The following values are all machine-learning estimates of the named functional's results, rather than calculations or measurements. Some random noise has been added.

Entry for one F atom in an interstitial position directly beside substitutional H on the O site in MgO: surrogate HSE06 binding energy (energy released when two neutral defects form a neutral pair) = about 3.9 eV.
In surrogate HSE06, the interstitial binding energy (relative to the existing neutral cluster and a distant neutral interstitial, positive if bound) associated with an extra O atom between lattice sites bound to the vacancy-dopant cluster AlV in Ge is 2.07 eV.
Using surrogate r2SCAN+rVV10, we find that the film-substrate work of separation (including relaxation, with the impurity remaining on the surface where it is more stable) for the Ta(110)/bixbyite-type Sc2O3(110) interface after the addition of 1.00 ML of Zr (remark: this method failed a lab check: a work of adhesion's change between two substrates) is about 1.5 J/m².
The surrogate r2SCAN work of separation for the In(101)/ZnO(11-20) (wurtzite structure) boundary decorated with 1.2e15 atoms/cm² of Cl (remark: not checked against measurements) is 0.73 J/m2.
The table lists the surrogate r2SCAN+rVV10 relaxed interfacial work of separation for the Cu(001)/Fe2P-type Pd2Si(11-21) boundary decorated with 8.5 atoms/nm² of F (remark: this method has passed no lab check, and failed one on pairs that react) as about 0.82 J/m².
The surrogate HSE06 value of the binding energy (cost of moving the two defects far apart, all species neutral) for one W atom in an interstitial position directly beside interstitial Mn in zinc-blende BAs is about 1.23 eV.
